Learned estimates of DFT results for materials that may not exist

ML-HSE06 run on SnGe₅Si(010) slab in Cc, from the bulk band edges finished: ionization potential = 4.76 eV
ML-r2SCAN run on LaTa₃O₉(101) slab in Cmcm, from the bulk band edges finished: ionization potential = 7.05 eV